Estimates from a network trained on simulations for materials that may not exist (not simulated directly)

Crystal  Functional  Remark  Valence band lineup (In0.25Al0.0625Ga0.6875As0.5P0.5 measured from Al0.625Ga0.375As) [eV]
In0.25Al0.0625Ga0.6875As0.5P0.5/Al0.625Ga0.375As on GaAs(001)  ML-HSE06 + spin-orbit coupling  this method failed a lab check  0.12